Surrogate-model predictions

compound	method	remark	work of interfacial separation [J/m^2]
bcc Cr (110) grown on cubic MgAu (110)	ML-predicted r²SCAN+rVV10	-	3.11
Pa-3 CuS2(100) on I4/mmm Ba4As2O(001)	ML-predicted r²SCAN+rVV10	this method failed a lab check: work of separation	0.94
AlB2-type ThNi2 (0001) grown on cubic ScS (100)	ML-predicted r²SCAN+rVV10	-	2.23
P4/mmm NbIr(100) on R-3 BiI3(0001)	ML-predicted r²SCAN+rVV10	this method failed a lab check: work of separation	1.25
tetragonal NbPd3 (001) grown on cubic ScNiBi (100)	ML-predicted r²SCAN+rVV10	this method failed a lab check: work of separation	3.12
P63/mmc Zn(0001) on Fm-3m Mg2Ge(110)	ML-predicted r²SCAN+rVV10	this method failed a lab check: work of separation	1.21
CrSi2-type NbGe2 (10-10) grown on monoclinic BiSe2 (100)	ML-predicted r²SCAN+rVV10	this method failed a lab check: work of separation	1.8
tetragonal ThOS (001) grown on cubic NaBr (100)	ML-predicted r²SCAN+rVV10	-	0.71